Approximate values: calculated results with some random noise added.

The approximate HSE value of the migration barrier (along [0 0 1]) for Cu migration by the interstitial mechanism in ZrSiO4 (I41/amd, zircon-type, charge +1) is about 0.26 eV.
For the migration barrier (within the (0 0 1) plane) for magnesium interstitial migration in hexagonal SiC (silicon carbide) (No. 186, 4H, 2+ charge state), the approximate r²SCAN value is about 2.45 eV.
The table lists the approximate HSE top of the highest hop in which the guest moves for the nitrogen–vacancy pair moving on the oxygen sublattice in cubic Y3Al5O12 (YAG) (No. 230, garnet, 1- charge state) (remark: At the highest saddle the closed shell isn't the lowest electronic state) as about 3.1 eV.
What does approximate r2SCAN+rVV10 give for the work of separation of Fddd TiSi2(111) on P63/mmc Pt2Si3(10-10)? 1.70 J/m².
Evaluating the electron barrier for a Ru2Si/Ga2AsP(001) Schottky junction (remark: this method failed a lab check: a barrier's change between two contacts on one III–V crystal; this method failed a lab check: a barrier's change between two nitrides or other such compounds on Si or Ge) with approximate r2SCAN with HSE06 band edges gives 0.78 eV.
The entry for boron interstitial migration in GaN (gallium nitride) (1+ charge state) records the approximate HSE migration barrier (within the (0 0 1) plane) as about 0.74 eV.
The approximate r2SCAN+rVV10 number for the work of separation of Pnnm RuP2(010) on C2/m HgCdO2(11-1) is 1.66 J/m².
In the approximate PBE0 description of the In_Ga–N_O center in monoclinic gallium oxide, the binding energy (positive if they attract) (In_Ga(0) + N_O(-1) → In_Ga–N_O(-1)) is 0.39 eV.
For the binding energy (positive if they attract) (between neutral defects) for the Mo_W–H_i center in 2H-tungsten diselenide, the approximate HSE value is about 0.2 eV.
